Estimated by a model fitted to DFT

At the surrogate r²SCAN+rVV10 level, C2/m Ga4GeO8(20-1) on Pnma GeSe(100) shows a separation work of 0.33 J/m².
According to surrogate r²SCAN+rVV10, Pm-3m Ti3AlC(100) on P4/mmm CoPt(100) has a separation work of 4.64 J/m².
At the surrogate r²SCAN+rVV10 level, Al(001) on a Si3N4(0001) (β-silicon nitride type) substrate (remark: this method failed its lab check) shows an ideal work of separation (W_sep) of 1.62 J/m².
At the surrogate r²SCAN+rVV10 level, Co(0001) on an α-MoB-type MoB(110) substrate (remark: this method has passed no lab check, and failed one on pairs that react) shows an ideal work of separation (W_sep) of 4.13 J/m².
According to surrogate r²SCAN+rVV10, Fm-3m RbBr(100) on P-421m AgYTe2(001) has a separation work of 0.37 J/m².
According to surrogate r²SCAN+rVV10, the Pt2Ge3(100)/PtS(100) interface (remark: this method failed a lab check: work of separation) has a separation work of 2.67 J/m².
According to surrogate r²SCAN+rVV10, the TaRu(101)/LaRh2(110) interface has a separation work of 4.1 J/m².
According to surrogate r²SCAN+rVV10, the Ta3Al2C(110)/Ac(111) interface has a separation work of 2.48 J/m².